Surrogate-model predictions

Pm-3m NbIr3(111) on Fm-3m HgF2(110) by estimated r2SCAN+rVV10 (remark: this method failed a lab check: work of separation) => work of separation 2.8 J/m²
rock-salt InTe(111) on trigonal Co2AlSi2(01-11) by estimated r2SCAN+rVV10 => work of separation 1.29 J/m²